Estimated by a model fitted to DFT

When the Co_{i}-Lu_{Hf} complex in ferroelectric orthorhombic hafnium oxide is calculated with ML-predicted DFT-HSE06, the E_bind (positive if bound) for (Lu_{Hf}–Co_{i})[+2] formed from Lu_{Hf}[−1] + Co_{i}[+3] is 0.76 eV.